Approximate values from a learned model for possibly hypothetical materials (not simulated directly).

[ML-r2SCAN] a-SiO2/AgO_x/a-HfO2 (10.9×10¹⁴ Ag atoms/cm² in the interlayer) (remark: a learned potential made the glass; this method failed a lab check; the HfO2 is largely crystalline): threshold voltage shift = -0.945 V